Estimates, from a fitted model

For each compound: ML-estimated band gap energy [eV]; ML-estimated modulus of compression [GPa]; ML-estimated Debye θ [K]
Si0.3C0.7 = 2.98, 233, 1192
Li5Nb3O3F14 = 5.47, 41.9, 405
TlPS2 = 2.41, 18.5, 155
CsGaO12Si5 = 7.00, 77, 488
Be3Ga2Si6O18 = 8.19, 173, 732
Pca21 CsI0.94Br0.06O2Cl2 = 3.46, 12.1, 133
CrAsSe = 0.61, 53, 283
LiIn2AgS4 = 2.44, 46.7, 240
Gd5HgRbS9 = 2.36, 61, 234
Cu1.29Ag0.43Zn1.16Sn0.99Se4 = 1.00, 56, 231
Mo0.7Sc0.3I2 (No. 64) = 1.81, 16.5, 124
CaLiP = 2.27, 51, 495
Sc0.2Ga1.8O3 = 5.05, 191, 566
Al0.86Ga0.14As0.56Sb0.44 = 1.54, 66, 328
Ag2Hg0.7Cd0.3I4 (No. 82) = 2.43, 13.5, 86.3
Al0.32Ga0.68As = 1.85, 75, 351
AgGeRhO4 = 2.10, 155, 343
Sc2BeCuSe5 = 1.18, 68, 272
Ga2HgS2Te2 = 1.86, 39.9, 200
RbLiSe = 3.19, 23.8, 225
Co2Si2.85As0.15Se3 = 0.75, 108, 406
K1.99Rb0.01VAgSe4 = 1.45, 19.3, 157
Li5BiS3I2 = 2.00, 25.6, 216
Cd12Ge17(Al4O29)2 = 4.30, 149, 475
Cs2K2Cl6 = 3.46, 12.1, 138
GaN0.98Bi0.02 = 2.77, 197, 600
GaPd4S8 = 1.07, 59, 256
Sr2CaGa2As4 = 0.94, 50, 262
KSrNdSiSe5 = 2.64, 29.8, 201
Zr0.19Ti0.81S3 = 1.13, 46.1, 325
Gd2FeBiO6 = 2.14, 141, 359
CuSbPbS2.2Se0.8 = 1.11, 35.7, 200